Surrogate-model predictions

TbMg (111) (Pm-3m) on Tm (10-10) (P63/mmc); ML-predicted r²SCAN+rVV10; interfacial work of separation 2.18 J m⁻²
Te2O5 (001) (P21) on ZnPtF6 (01-12) (R-3); ML-predicted r²SCAN+rVV10; interfacial work of separation 1.02 J m⁻²
CdF2 (110) (Fm-3m) on KAuO2 (011) (Pmmm); ML-predicted r²SCAN+rVV10; interfacial work of separation 0.82 J m⁻²
Im-3m Nb(110) on Fm-3m SnF3(111); ML-predicted r²SCAN+rVV10 (remark: this method failed a lab check: work of separation); interfacial work of separation 1.7 J m⁻²
YbIn (100) (Pm-3m) on CaCN2 (01-12) (R-3m); ML-predicted r²SCAN+rVV10 (remark: this method failed a lab check: work of separation); interfacial work of separation 0.87 J m⁻²
I4/mcm TiSb2(101) on Pnma ThSe2(100); ML-predicted r²SCAN+rVV10 (remark: this method failed a lab check: work of separation); interfacial work of separation 0.9 J m⁻²
Zr3Te (101) (I-4) on MoS2 (0001) (R3m); ML-predicted r²SCAN+rVV10 (remark: this method failed a lab check: work of separation); interfacial work of separation 1.13 J m⁻²
TiIr3 (100) (Pm-3m) on Li (110) (Im-3m); ML-predicted r²SCAN+rVV10; interfacial work of separation 3.26 J m⁻²
Ta2B (211) (I4/mcm) on FeAl6 (001) (Cmcm); ML-predicted r²SCAN+rVV10; interfacial work of separation 3.95 J m⁻²
TiTe2 (0001) (P-3m1) on BaMg2Bi2 (0001) (P-3m1); ML-predicted r²SCAN+rVV10 (remark: this method failed a lab check: work of separation); interfacial work of separation 0.44 J m⁻²
R-3m PtCoO2(11-20) on Pnma CoB(001); ML-predicted r²SCAN+rVV10; interfacial work of separation 2.84 J m⁻²
P63/mcm Zr5Ge3(0001) on Fm-3m Na2S(111); ML-predicted r²SCAN+rVV10 (remark: this method failed a lab check: work of separation); interfacial work of separation 1.27 J m⁻²